These calculated values have been blurred a little, so none is exact

[approximate HSE06] monoclinic HfO2, Mg on Hf's site next to Si on Hf's site (remark: the host may rearrange around Mg_Hf–Si_Hf(0)): binding energy (positive if they attract) (Mg_Hf(0) + Si_Hf(0) → Mg_Hf–Si_Hf(0)) = 0.67 eV